| formula | symmetry | theory | photon energy at which the direct absorption coefficient reaches 10 μm⁻¹ [eV] |
|---|---|---|---|
| YAgP2S6 | Cm | ML-r2SCAN+rVV10 shifted to the HSE06 gap | 3.8 |
| TlAgBiCl5 | C2/c | ML-r2SCAN+rVV10 shifted to the HSE06 gap | 4.2 |
| ordered CaCdMo0.5W0.5H2O6 | I222 | ML-r2SCAN shifted to the HSE06 gap | 5.2 |
| YbCo6Sb2BrCl2O12 | P3 | ML-r2SCAN shifted to the HSE06 gap | 3.8 |
| KDyW2O8 | Pbcn | ML-r2SCAN shifted to the HSE06 gap | 5.7 |
| SrAgF5 | C2/m | ML-r2SCAN shifted to the HSE06 gap | 3.1 |
| NaCdCl3 | Pnma | ML-r2SCAN shifted to the HSE06 gap+SOC | 5.6 |
| ordered RbGa0.5Al0.5Sn2 | Cc | ML-r2SCAN shifted to the HSE06 gap | 1.3 |
| Mn3As2Ir3Pb3O17 | P-3m1 | ML-r2SCAN+U shifted to the HSE06 gap | 1.7 |
| CsZnCrSe3 | Cmcm | ML-r2SCAN+rVV10 shifted to the HSE06 gap | 2.3 |
| C15H18Y2O2S | P-1 | ML-r2SCAN+rVV10 shifted to the HSE06 gap | 4.5 |
| Na7Li3CaSb4 | Pmma | ML-r2SCAN+rVV10 shifted to the HSE06 gap | 2.4 |